Estimates, from a fitted model

Columns: ML-estimated thermal conductivity [W/(m K)]; ML-estimated Debye temperature [kelvins]
CoBr is 3.02 170
Sc₀.₅₈Al₀.₄₂N is 9.4 830
AgBi₃Te₅ is 0.83 150
sulfur tetrabromide is 0.98 120
Rb₃NbS₃.₉Se₀.₁ is 0.85 170
K9TbSe6 is 1.19 190
Cu2SiHgSe4 is 1.04 220
Ni₂O is 23.9 390